# Estimates from a network trained on simulations for possibly hypothetical materials (not first-principles results)

[ML-r²SCAN] triclinic Ir1 Pd6 S13 Si4 (space group P-1, no. 2): width of the largest phonon bandgap = 66 1/cm
[ML-r²SCAN] Zr4Pd3Sn (space group Pmm2): C66 = 69 GPa
[ML-r²SCAN shifted to the HSE06 gap] Cs3Li4IrO5 (space group P-31m): refractive index n in the crystallographic c direction at λ = 589 nm = 2.0
[ML-r²SCAN with HSE06's shift] non-crystalline 71.7Al2O3-17Nb2O5-11.3ZrO2 (mol%) (remark: a learned potential made the glass; this method failed a lab check): n (λ = 633 nm) = 1.86